Estimated by a model fitted to DFT

* TaN(100) [Fm-3m] on a Be(0001) [P63/mmc] substrate: estimated r2SCAN+rVV10 separation work 2.62 J m⁻²
* MoP(10-11) [P-6m2] on a Tc(0001) [P63/mmc] substrate: estimated r2SCAN+rVV10 separation work 4.44 J m⁻²
* NdSe2(100) [P21/c] on a Sr3Ti2O7(001) [I4/mmm] substrate: estimated r2SCAN+rVV10 separation work 0.6 J m⁻²
* Al(100) [Fm-3m] on a NbSb2(20-1) [C2/m] substrate: estimated r2SCAN+rVV10 separation work 1.57 J m⁻²
* Fe3Al(100) [Fm-3m] on a Ho(10-10) [P63/mmc] substrate: estimated r2SCAN+rVV10 separation work 3.36 J m⁻²
* PaAs2(001) [P4/nmm] on a K3P(0001) [P63/mmc] substrate: estimated r2SCAN+rVV10 (remark: this method failed a lab check: work of separation) separation work 0.44 J m⁻²
* Fm-3m Mg2Ge(111) on Cmc21 ZrGeTe4(010): estimated r2SCAN+rVV10 separation work 0.39 J m⁻²
* BiAlO3(11-20) [R3c] on a GaN(10-10) [P63mc] substrate: estimated r2SCAN+rVV10 separation work 2.19 J m⁻²
* LaPd3(110) [Pm-3m] on an InP(110) [F-43m] substrate: estimated r2SCAN+rVV10 (remark: this method failed a lab check: work of separation) separation work 2.37 J m⁻²
* Bi2Ru2O7(110) [Fd-3m] on a SrF2(110) [Fm-3m] substrate: estimated r2SCAN+rVV10 (remark: this method failed a lab check: work of separation) separation work 0.82 J m⁻²
* Ag2BaSnSe4(010) [I222] on a GaSb(111)B [F-43m] substrate: estimated r2SCAN+rVV10 separation work 0.72 J m⁻²
* CuAl2(211) [I4/mcm] on a CoSb3(110) [Im-3] substrate: estimated r2SCAN+rVV10 (remark: this method failed a lab check: work of separation) separation work 2.01 J m⁻²
* SiO2(101) [P41212] on a Sr4As2O(101) [I4/mmm] substrate: estimated r2SCAN+rVV10 separation work 2.96 J m⁻²
* Pnma NaMgF3(101) on Pna21 ZnGeN2(010): estimated r2SCAN+rVV10 separation work 1.42 J m⁻²
* HfN(100) [Fm-3m] on a SrZnF4(001) [I41/a] substrate: estimated r2SCAN+rVV10 (remark: this method failed a lab check: work of separation) separation work 1.81 J m⁻²
* Ga2AsP(001) [P-4m2] [zincblende (100)] on a Ba2HfS4(001) [I4/mmm] substrate: estimated r2SCAN+rVV10 separation work 0.62 J m⁻²
* Er2O2Se(0001) [P-3m1] on a CdZnTe2(001) [P-4m2] [zincblende (100)] substrate: estimated r2SCAN+rVV10 separation work 0.42 J m⁻²
* Pnma LaYO3(100) on P-4m2 AlInAs2(001) [zincblende (100)]: estimated r2SCAN+rVV10 separation work 0.96 J m⁻²
* Ir(001) on B-ended ReB2(0001) (rhenium diboride structure): estimated r2SCAN+rVV10 (remark: this method has passed no lab check, and failed one on pairs that react) ideal work of separation (W_sep) 4.45 J m⁻²
* P63/mmc WB2(10-12) on P4/mmm BaNb4O6(001): estimated r2SCAN+rVV10 separation work 2.15 J m⁻²
* Li(110) [Im-3m] on a MoP2(010) [Cmc21] substrate: estimated r2SCAN+rVV10 separation work 2.1 J m⁻²
* PdSi(111) [Pnma] on a GaSe(0001) [P63/mmc] substrate: estimated r2SCAN+rVV10 (remark: this method failed a lab check: work of separation) separation work 0.63 J m⁻²
* TaSi2(10-11) [P6422] on a MoC(10-10) [P-6m2] substrate: estimated r2SCAN+rVV10 separation work 4.36 J m⁻²
* P4mm BaTiO3(210) on F-43m CdSe(110): estimated r2SCAN+rVV10 separation work 0.78 J m⁻²
* I4/mcm Pt3Ge(112) on F-43m ZnS(110): estimated r2SCAN+rVV10 (remark: this method failed a lab check: work of separation) separation work 1.28 J m⁻²
* CuAl2(101) [I4/mcm] on a KHoS2(10-14) [R-3m] substrate: estimated r2SCAN+rVV10 (remark: this method failed a lab check: work of separation) separation work 0.93 J m⁻²
* Fd-3m LuIr2(111) on Cmcm TlI(001): estimated r2SCAN+rVV10 (remark: this method failed a lab check: work of separation) separation work 1.21 J m⁻²
* P63/mmc Al5C3N(0001) on P63mc ZnO(11-20): estimated r2SCAN+rVV10 separation work 1.56 J m⁻²
* NbN(100) [Fm-3m] on a CuAu3(100) [Pm-3m] substrate: estimated r2SCAN+rVV10 separation work 2.03 J m⁻²
* TiO(001) [C2/m] on a Zn(0001) [P63/mmc] substrate: estimated r2SCAN+rVV10 separation work 1.77 J m⁻²
* RuAl2(101) [Fddd] on a LaCuOSe(101) [P4/nmm] substrate: estimated r2SCAN+rVV10 separation work 1.45 J m⁻²
* ScAl3(100) [Pm-3m] on a CoGe(001) [C2/m] substrate: estimated r2SCAN+rVV10 separation work 3.89 J m⁻²